Values estimated by a neural network for real and hypothetical materials

ML-RPBE gives a Co2NSn2Tb(001) slab [No. 35] an adsorption energy of N by RPBE of 0.28 eV.

ML-r2SCAN with HSE06 band edges predicts that ScPt on top of AlGaAs2(001) (remark: this method failed a lab check) has an electron barrier of 0.68 eV.

ML-DFT (r2SCAN) gives RuTa3W2 [No. 123] an energy of formation of -0.25 eV/atom.

ML-r2SCAN with HSE06 band edges predicts that S on O's site in Co3O4 [P42/mbc] (remark: further charges may be stable) has a transition level above valence band (+1/0) of 0.77 eV.

ML-DFT (r2SCAN) predicts that TiY2Zn3 [No. 164] has an energy of formation of -0.29 eV/atom.

ML-DFT (r2SCAN) gives HfSiO4 with a largely disordered MgPd overlayer, with 4.5 interfacial O atoms per nm² (remark: a learned potential made the glass) a unrelaxed work of separation of 2.84 J/m².

ML-r2SCAN+rVV10 gives the hexagonal Ho(0001)/monoclinic CaTiSiO5(100) interface (remark: this method failed a lab check) a work of separation of 2.07 J/m².

an ML model of a dielectric-dependent hybrid + SOC gives Ba0.5Ca0.5Zr0.75Sn0.25O3/Ba0.5Sr0.5Sn0.25Ti0.75O3, (001) orientation, at the in-plane lattice constant of SrZr0.25Ti0.75O3 (remark: this method failed a lab check) an electron barrier from the first layer into the second of -1.90 eV.

an ML model of the study of a defect (r2SCAN+rVV10, against HSE06's band edges) gives a Cu_{i} center in Al2Bi4P2Se9Zn3 [No. 2] (remark: further charges may be stable) a defect's formation energy in mid-gap, under the growth that favours it of 0.45 eV.

ML-DFT (r2SCAN) predicts that non-crystalline Te0.87Sr0.13O1.87 (remark: a learned potential made the glass) has an estimated gap with tail states of 2.37 eV.

an ML model of a dielectric-dependent hybrid + SOC predicts that β-Al1.25In0.25Ga0.5O3/β-AlIn0.5Ga0.5O3 on β-Al0.5In0.5GaO3(−201) (remark: this method failed a lab check) has an electron barrier from the first layer into the second of -0.32 eV.

ML-DFT (r2SCAN) predicts that HfO2 with a crystalline Ti3ZrIr4 overlayer (remark: a learned potential made the glass) has a unrelaxed work of separation of 3.65 J/m².

ML-DFT (r2SCAN) predicts that MgPdRuSb [No. 129] has an energy of formation of -0.40 eV/atom.

ML-DFT (r2SCAN) gives AlLaPtSi2 [No. 107] a shear modulus of 59 GPa.

ML-r2SCAN+U predicts that the (111) surface of Y3PO5(OH)3 [P21/m] (from the bulk band edges) has an ionization energy of 5.46 eV.

ML-DFT (r2SCAN) predicts that a CCa6Hf6N4(10-12) slab [No. 163] has a surface energy of 0.99 J/m2.

ML-r2SCAN+rVV10 with HSE06 band edges gives single-layer WSSe (Se side down)/Au(111) (remark: this method failed a lab check) an electron barrier of 1.15 eV.

ML-r2SCAN+D4 predicts that La7Te [C2/m] has a bulk modulus of 28.0 GPa.

ML-r2SCAN+rVV10 predicts that a neutral Va_{Nb} center in Ba5Bi2NbSb10 [No. 8] (Nb-rich) has a defect formation energy of 1.44 eV.

ML-r2SCAN+rVV10 gives non-crystalline Ge0.31Sb0.38Te0.31 (remark: a learned potential made the glass) a formation energy of 0.10 eV/atom.

an ML model of a dielectric-dependent hybrid + SOC gives PbZr0.75Sn0.25O3/KNbO3 on K0.5Ag0.5TaO3(001) (remark: this method failed a lab check) an electron barrier from the first layer into the second of -1.04 eV.

ML-r2SCAN+rVV10 gives Sc2Se7SnVZr3 [No. 11] a bulk modulus of 69 GPa.

ML-r2SCAN with HSE06 band edges gives Rh3Se8 on diamond(001) (remark: this method failed a lab check) an electron barrier of 3.95 eV.

ML-r2SCAN+rVV10 with HSE06 band edges gives single-layer SnSe2/RuO2(110) (remark: this method failed a lab check) an electron barrier of 0.43 eV.

ML-r2SCAN+rVV10 gives Ge5Sc2Te9 [No. 12] an energy of formation of -0.44 eV/atom.

an ML model of a learned potential gives non-crystalline TaGaAlOxNy (Ta:Ga:Al = 40:36:24, O:N = 60:40) a density of 5.90 g/cm³.

ML-r2SCAN, quasi-harmonic to first order predicts that Tm3ScTe3S3 [P1] has a mean linear thermal expansion at 300 K by r2SCAN of 10.3 10⁻⁶/K.

ML-DFT (r2SCAN) predicts that Br3Cl2LiMn2 [No. 4] has an estimated band gap of 3.22 eV.

ML-r2SCAN with hybrid band edges gives the Ti0.7Al0.3O1.85/single-layer MoS2 heterojunction (remark: a learned potential made the glass; this method failed a lab check) an electron barrier of 0.74 eV.

ML-DFT (r2SCAN) gives amorphous Y33Hf31Si21La15 oxide (remark: a learned potential made the glass) a static dielectric constant of 16.4.

ML-r2SCAN with HSE06's shift gives non-crystalline Ba0.53Si0.47O1.47 (remark: a learned potential made the glass; this method failed a lab check) an estimated Tauc gap of 5.64 eV.

ML-r2SCAN+rVV10 gives amorphous Nb62La21Ga17 oxide (remark: a learned potential made the glass) a Young's modulus of 76 GPa.